Within ML-r2SCAN, SrBa₂Cl₆·5H₂O [C2/c] is found to have a predicted electronic band gap of 5.8 eV.

Within ML-r2SCAN, Ge₅₅Sb₁₄Te₃₁ glass (remark: a learned potential made the glass) is found to have an ε_s of 30.

amorphous Dy₀.₉Al₀.₁O₁.₀₉N₀.₂₇/WSe₂ monolayer was studied in ML-r2SCAN with hybrid band edges (remark: a learned potential made the glass; this method failed a lab check; 4f levels left out), where its conduction-band offset ΔE_c (barrier for electrons) equals 2.4 eV.

Within ML-r2SCAN with HSE06's shift, Si₀.₈₆Na₀.₁₄OxNy glass (N/(N+O) = 0.19) (remark: a learned potential made the glass; this method failed a lab check) is found to have a predicted optical band gap E_g from the Tauc plot of 5.8 eV.

Na₄Pb₃Ni₃Nb₂O₁₆ [C2/m] was studied in ML-r2SCAN+U, where its heat of formation equals -1.8 eV atom⁻¹.

Within ML-r2SCAN, Ca₂NbN₃ [P-1] is found to have a bulk modulus of 92 GPa.

A Li dopant on a Mg site in magnesium metagermanate [C2/c] (in the growth that favours it most) was studied in ML-r2SCAN with HSE06 band edges (remark: further charges may be stable), where its defect formation energy with E_F halfway between the VBM and CBM equals 0.8 eV.

Within ML-r2SCAN+rVV10 with HSE06 band edges, the BaS(100)/trigonal Si₃N₄(10-10) interface, fit 2 is found to have a valence band offset ΔE_v (positive if lower in Si₃N₄) of 0.5 eV.

Within ML-r2SCAN, a dilute La solute in Rh [Fm-3m] is found to have an impurity solution energy relative to its pure element of 0.4 eV.

Within ML-r2SCAN+rVV10 with HSE06 band edges, Ta₂C(01-11)/Mg₃Sb₂(0001), fit 2 (remark: this method failed a lab check) is found to have a φ_Bn of -0.1 eV.

Within ML-r2SCAN, Ba₂Ga₅Si₃ [Ibam] is found to have a heat of formation of -0.4 eV atom⁻¹.

the interface of Al₀.₃₁₂₅In₀.₆₈₇₅As with CdS, strained to InP (001) was studied in ML-HSE06 + spin-orbit coupling (remark: this method failed a lab check), where its conduction band offset ΔE_c (positive if lower in In₀.₆₈₇₅Al₀.₃₁₂₅As) equals -0.2 eV.